Surrogate-model predictions

crystal	space group	case	functional	result
SiC	F-43m	vacancy-assisted Au on Si sites (with V_Si), q = -1, 3C	estimated r2SCAN	migration barrier 4.42 eV
GaSb	F-43m	Zr_Ga–V_Ga pair in the +1 charge state, zinc-blende	surrogate r2SCAN	migration enthalpy 1.86 eV